{"formula": "tetragonal GaScYCSe", "sg": "P4/mmm", "xc": "ML-r²SCAN", "avg. Im ε_inter for λ from 800 to 2500 nm": 10.7}
{"formula": "La4RhS3", "sg": "Cmmm", "xc": "ML-r²SCAN+rVV10", "avg. Im ε_inter for λ from 800 to 2500 nm": 15.4}
{"formula": "hexagonal Nb3LiTe6", "sg": "P63/mcm", "xc": "ML-r²SCAN", "avg. Im ε_inter for λ from 800 to 2500 nm": 7.0}
{"formula": "monoclinic AgCuBa3", "sg": "C2/m", "xc": "ML-r²SCAN+rVV10", "avg. Im ε_inter for λ from 800 to 2500 nm": 29.1}
{"formula": "monoclinic Co3Hf4AcP15", "sg": "C2", "xc": "ML-r²SCAN", "avg. Im ε_inter for λ from 800 to 2500 nm": 10.6}
{"formula": "Au2MnSn", "sg": "P4/mmm", "xc": "ML-r²SCAN", "avg. Im ε_inter for λ from 800 to 2500 nm": 48.1}
{"formula": "orthorhombic In2Sr2Ge", "sg": "Amm2", "xc": "ML-r²SCAN", "avg. Im ε_inter for λ from 800 to 2500 nm": 19.7}
{"formula": "orthorhombic Pd8P2Sb", "sg": "Imm2", "xc": "ML-r²SCAN", "avg. Im ε_inter for λ from 800 to 2500 nm": 38.2}
{"formula": "rhombohedral Al2Zn15Sr2", "sg": "R-3m", "xc": "ML-r²SCAN", "avg. Im ε_inter for λ from 800 to 2500 nm": 61.3}
{"formula": "tetragonal YLaAsF", "sg": "P4/nmm", "xc": "ML-r²SCAN", "avg. Im ε_inter for λ from 800 to 2500 nm": 10.1}
{"formula": "orthorhombic Sc3Zr", "sg": "Cmcm", "xc": "ML-r²SCAN", "avg. Im ε_inter for λ from 800 to 2500 nm": 30.4}
{"formula": "GePtGa", "sg": "P63/mmc", "xc": "ML-r²SCAN", "avg. Im ε_inter for λ from 800 to 2500 nm": 27.5}
{"formula": "HfU15Mo3Ru2", "sg": "P63/mmc", "xc": "ML-r²SCAN", "avg. Im ε_inter for λ from 800 to 2500 nm": 79.9}
{"formula": "hexagonal RuMoSb", "sg": "P-62m", "xc": "ML-r²SCAN", "avg. Im ε_inter for λ from 800 to 2500 nm": 36.2}
{"formula": "trigonal Pt2Cr3HfN2", "sg": "P3m1", "xc": "ML-r²SCAN", "avg. Im ε_inter for λ from 800 to 2500 nm": 37.3}
{"formula": "SmNiSb2", "sg": "P4/nmm", "xc": "ML-r²SCAN", "avg. Im ε_inter for λ from 800 to 2500 nm": 36.5}
{"formula": "hexagonal YTe", "sg": "P63/mmc", "xc": "ML-r²SCAN", "avg. Im ε_inter for λ from 800 to 2500 nm": 27.1}
{"formula": "TaZn4Al3", "sg": "R-3m", "xc": "ML-r²SCAN", "avg. Im ε_inter for λ from 800 to 2500 nm": 29.3}
{"formula": "tetragonal Pd3Mn", "sg": "I4/mmm", "xc": "ML-r²SCAN", "avg. Im ε_inter for λ from 800 to 2500 nm": 44.3}
{"formula": "hexagonal Cu6BaSi4", "sg": "P-6m2", "xc": "ML-r²SCAN", "avg. Im ε_inter for λ from 800 to 2500 nm": 46.3}
{"formula": "tetragonal Ca2LiSi2", "sg": "P4/mbm", "xc": "ML-r²SCAN", "avg. Im ε_inter for λ from 800 to 2500 nm": 12.2}
{"formula": "trigonal ZnSn3Sc7", "sg": "P3m1", "xc": "ML-r²SCAN", "avg. Im ε_inter for λ from 800 to 2500 nm": 28.1}
{"formula": "rhombohedral AgY2", "sg": "R3m", "xc": "ML-r²SCAN", "avg. Im ε_inter for λ from 800 to 2500 nm": 31.9}
{"formula": "MoSc5", "sg": "R-3c", "xc": "ML-r²SCAN", "avg. Im ε_inter for λ from 800 to 2500 nm": 34.3}
{"formula": "cubic Ag4MgSr", "sg": "F-43m", "xc": "ML-r²SCAN", "avg. Im ε_inter for λ from 800 to 2500 nm": 34.9}
{"formula": "Ca2PdAg3Ge4", "sg": "P-4m2", "xc": "ML-r²SCAN", "avg. Im ε_inter for λ from 800 to 2500 nm": 34.9}
{"formula": "tetragonal Ir10Cu2Zn3Ca15", "sg": "P4/mmm", "xc": "ML-r²SCAN", "avg. Im ε_inter for λ from 800 to 2500 nm": 40.6}
{"formula": "tetragonal CuRuSc6", "sg": "I4/mmm", "xc": "ML-r²SCAN", "avg. Im ε_inter for λ from 800 to 2500 nm": 35.1}
{"formula": "orthorhombic AuSn2Ti", "sg": "Pmma", "xc": "ML-r²SCAN", "avg. Im ε_inter for λ from 800 to 2500 nm": 43.5}
{"formula": "hexagonal Pt8LaSrB2", "sg": "P6/mmm", "xc": "ML-r²SCAN", "avg. Im ε_inter for λ from 800 to 2500 nm": 38.2}
{"formula": "LaZn2Al", "sg": "Amm2", "xc": "ML-r²SCAN", "avg. Im ε_inter for λ from 800 to 2500 nm": 44.4}
{"formula": "tetragonal YSSn3", "sg": "I4mm", "xc": "ML-r²SCAN", "avg. Im ε_inter for λ from 800 to 2500 nm": 31.5}